Estimated by a model fitted to DFT

1. NbPd<sub>3</sub>(101)/La<sub>2</sub>BiO<sub>2</sub>(101): estimated r2SCAN+rVV10 interface separation energy 2.62 J/m²
2. Ti<sub>4</sub>O<sub>5</sub>(100)/TaS<sub>2</sub>(0001): estimated r2SCAN+rVV10 interface separation energy 1.95 J/m²
3. Pd<sub>2</sub>B(110)/LiPb(11-20): estimated r2SCAN+rVV10 interface separation energy 1.84 J/m²
4. NiMnSb(100)/SrHCl(001): estimated r2SCAN+rVV10 (remark: this method failed a lab check: work of separation) interface separation energy 0.7 J/m²
5. LaTe(100)/RbCaF<sub>3</sub>(110): estimated r2SCAN+rVV10 (remark: this method failed a lab check: work of separation) interface separation energy 0.9 J/m²
6. Fe<sub>2</sub>B(001)/MoB(001): estimated r2SCAN+rVV10 interface separation energy 6.2 J/m²
7. HfSi(110)/TiRu(110): estimated r2SCAN+rVV10 interface separation energy 3.68 J/m²
8. TaIr<sub>3</sub>(100)/Er<sub>2</sub>O<sub>2</sub>Se(01-11): estimated r2SCAN+rVV10 (remark: this method failed a lab check: work of separation) interface separation energy 2.08 J/m²
9. Pd<sub>16</sub>S<sub>7</sub>(110)/HgPo(110): estimated r2SCAN+rVV10 interface separation energy 2.11 J/m²
10. Ti<sub>2</sub>InN(0001)/Pd<sub>3</sub>B(010): estimated r2SCAN+rVV10 interface separation energy 4.41 J/m²
11. Cu(111)/CaZrO<sub>3</sub>(001): estimated r2SCAN+rVV10 (remark: this method failed a lab check: a work of adhesion's change between two substrates) work of interfacial separation per unit area 1.1 J/m²
12. Fm-3m Ni(100) on I-42d AgGaTe2(110): estimated r2SCAN+rVV10 (remark: this method failed a lab check: work of separation) interface separation energy 2.04 J/m²
13. NiSb(10-10)/Fe<sub>2</sub>B(001): estimated r2SCAN+rVV10 interface separation energy 2.66 J/m²
14. Fm-3m YSe(100) on P42/mnm MnO2(100): estimated r2SCAN+rVV10 (remark: this method failed a lab check: work of separation) interface separation energy 2.87 J/m²
15. Ge(110)/CoAl<sub>2</sub>O<sub>4</sub>(110): estimated r2SCAN+rVV10 interface separation energy 1.44 J/m²
16. Im-3m W(110) on Cmcm DyCl3(010): estimated r2SCAN+rVV10 (remark: this method failed a lab check: work of separation) interface separation energy 0.73 J/m²
17. RbErS<sub>2</sub>(10-14)/SrAgP(10-10): estimated r2SCAN+rVV10 interface separation energy 0.7 J/m²
18. InGaZnO<sub>4</sub>(11-20)/PbS(111): estimated r2SCAN+rVV10 interface separation energy 0.53 J/m²
19. AuZn(110)/Al(110): estimated r2SCAN+rVV10 interface separation energy 2.27 J/m²
20. CrO<sub>2</sub>(101)/TaNi<sub>3</sub>(001): estimated r2SCAN+rVV10 interface separation energy 3.05 J/m²
21. ThNi<sub>2</sub>(10-11)/TcP<sub>3</sub>(100): estimated r2SCAN+rVV10 (remark: this method failed a lab check: work of separation) interface separation energy 3.21 J/m²
22. AlGaAs<sub>2</sub>(100) [zincblende (110)]/InSb(110): estimated r2SCAN+rVV10 interface separation energy 0.69 J/m²
23. MnIr(101)/TiS<sub>2</sub>(0001): estimated r2SCAN+rVV10 (remark: this method failed a lab check: work of separation) interface separation energy 1.71 J/m²
24. Pm-3m PrB6(111) on C2/m NbSb2(001): estimated r2SCAN+rVV10 interface separation energy 2.16 J/m²
25. FeAl<sub>3</sub>Si<sub>2</sub>(110)/KNO<sub>3</sub>(11-20): estimated r2SCAN+rVV10 (remark: this method failed a lab check: work of separation) interface separation energy 0.73 J/m²
26. RuTe<sub>2</sub>(110)/In<sub>4</sub>Te<sub>3</sub>(010): estimated r2SCAN+rVV10 interface separation energy 0.74 J/m²
27. NbGa<sub>3</sub>(101)/MoO<sub>3</sub>(100): estimated r2SCAN+rVV10 (remark: this method failed a lab check: work of separation) interface separation energy 1.5 J/m²
28. Pm-3m NdCd(111) on Immm Sr2PdO3(001): estimated r2SCAN+rVV10 (remark: this method failed a lab check: work of separation) interface separation energy 1.39 J/m²
29. FeAs<sub>2</sub>(101)/ZnGa<sub>2</sub>Te<sub>4</sub>(100): estimated r2SCAN+rVV10 interface separation energy 0.68 J/m²
30. R-3m KDyS2(0001) on R-3m RbLuSe2(11-20): estimated r2SCAN+rVV10 interface separation energy 0.4 J/m²
31. Pm-3m LaB6(111) on Im-3m Cr(100): estimated r2SCAN+rVV10 interface separation energy 2.22 J/m²
32. ScAl<sub>3</sub>(110)/Li<sub>2</sub>O(111): estimated r2SCAN+rVV10 (remark: this method failed a lab check: work of separation) interface separation energy 0.95 J/m²